# Properties predicted by machine learning for known or invented materials

junction between InxGa1−xAs (x = 0.0625) and AlP on a (001) InP substrate / ML-HSE06 with spin–orbit coupling / estimated band gap E_g of the first layer 0.62 eV